Values estimated by a neural network for materials that may not exist (not calculations):

At the ML-HSE06+SOC level, the In$_{0.25}$Al$_{0.0625}$Ga$_{0.6875}$Sb/In$_{0.3125}$Al$_{0.6875}$As$_{0.25}$Sb$_{0.75}$ heterojunction (substrate: GaSb(001)) (remark: this method failed a lab check) shows a ΔE$_c$ (In$_{0.3125}$Al$_{0.6875}$As$_{0.25}$Sb$_{0.75}$ relative to In$_{0.25}$Al$_{0.0625}$Ga$_{0.6875}$Sb) of 0.40 eV.